Estimated by a model fitted to DFT

P4₂/mnm Bi₂MgO₆ (100)/I-42m Zr₃GeO₈ (001) interface by ML-r²SCAN+rVV10 → interface separation energy 1.24 J/m2
P-6m2 MoP(10-11) on P21/m ZrSe3(001) by ML-r²SCAN+rVV10 (remark: this method failed a lab check: work of separation) → interface separation energy 1.36 J/m2
Pnnm Pd₂B (101)/Pmc2₁ AlInN₂ (100) [wurtzite (11-20)] interface by ML-r²SCAN+rVV10 (remark: this method failed a lab check: work of separation) → interface separation energy 2.09 J/m2
Pm-3m LaCd (110)/Pm-3m SmRh (110) interface by ML-r²SCAN+rVV10 → interface separation energy 2.13 J/m2
Rh (111)/ZrO₂ (001) (baddeleyite type) by ML-r²SCAN+rVV10 (remark: this method failed a lab check: a work of adhesion's change between two substrates) → work of interfacial separation per unit area 1.63 J/m2
Na (110)/Sn-terminated orthorhombic perovskite-structured CaSnO₃ (010) by ML-r²SCAN+rVV10 (remark: this method failed a lab check: a work of adhesion's change between two substrates) → work of interfacial separation per unit area 1.79 J/m2
P4/mbm Ta₃B₂ (100)/Pnma Co₂Si (101) interface by ML-r²SCAN+rVV10 → interface separation energy 5.14 J/m2
P6₃/mmc ScAl₃C₃ (0001)/P-4m2 AlInAs₂ (112) [zincblende (110)] interface by ML-r²SCAN+rVV10 → interface separation energy 1.9 J/m2